Estimates from a network trained on simulations for known or invented materials.

With ML-r2SCAN meta-GGA, we obtain for trigonal CuMg₂La₆ [P3̄m1] a ΔHf of -0.06 eV/atom.
With ML-r2SCAN+rVV10, we obtain for triclinic CsSbH₂Cl₈ [P1̄] a ΔHf of -1.11 eV/atom.
Calculations on CoAs4Pt24Au3 [P-31c] with ML-r2SCAN meta-GGA yield a ΔHf of -0.07 eV/atom.
Calculations on cubic GaNaK₂F₆ [Fm3̄m] with ML-r2SCAN meta-GGA yield a ΔHf of -3.11 eV/atom.
With ML-vdW-DF3-opt2, we obtain for monoclinic RbCs₃CI₂N₃ [C2/m] a ΔHf of -0.83 eV/atom.
Calculations on Mn5Sn7 [I4mm] with ML-DFT (PBEsol) yield a ΔHf of 0.11 eV/atom.
Calculations on orthorhombic AuCuTe [Pnma] with ML-r2SCAN meta-GGA yield a ΔHf of 0.00 eV/atom.
With ML-r2SCAN meta-GGA, we obtain for ScCu3F9 [I-43m] a ΔHf of -2.52 eV/atom.
Calculations on Sr3HfMg3Co2WO12 [P21/m] with ML-r2SCAN+U yield a ΔHf of -2.77 eV/atom.
Calculations on cubic Bi₃Pb [Im3̄m] with ML-r2SCAN+rVV10 yield a ΔHf of 0.07 eV/atom.
With ML-r2SCAN+U, we obtain for orthorhombic VTi₂O₆ [Pmn2₁] a ΔHf of -3.03 eV/atom.
Calculations on NaNb3W2O14 [R32] with ML-HSE06 hybrid DFT yield a ΔHf of -2.43 eV/atom.
With ML-r2SCAN+rVV10, we obtain for BSbH7C10F5 [P-1] a ΔHf of -0.70 eV/atom.
Calculations on monoclinic Mn₂Na₂Se₃ [C2/c] with ML-r2SCAN+D4 yield a ΔHf of -1.12 eV/atom.
Calculations on La2Nd3Y3O12 [R-3] with ML-HSEsol yield a ΔHf of -3.64 eV/atom.
With ML-r2SCAN+U+rVV10, we obtain for IrSF7 [C2/c] a ΔHf of -1.72 eV/atom.